| Crystal | Space group | Method | Result |
|---|---|---|---|
| Zr2Ir2Ti3 | C2/m | ML-r2SCAN | elastic constant (C11) 220 GPa |
| Li2V4O11 | C2/m | ML-r2SCAN | r2SCAN gap without the coupling 2.12 eV |
| ThFeSiN | P4/nmm | ML-r2SCAN | universal anisotropy index 0.48 |
| La$_{7}$Te | Cmcm | ML-r2SCAN | estimated band gap with spin-orbit coupling 0.00 eV |
| Cu$_{8}$Zn$_{2}$Ga | C2/m | ML-r2SCAN | volume 12.1 Å³/atom |
| BaMgPdAu | R3m | ML-r2SCAN | Young's modulus 56 GPa |
| BaSrBeSb2 | Cmc21 | ML-r2SCAN+rVV10 shifted to the HSE06 gap | onset of direct absorption at 10 per μm 1.98 eV |
| Ag2SnWO6 | Amm2 | ML-r2SCAN | volume 13.1 Å³/atom |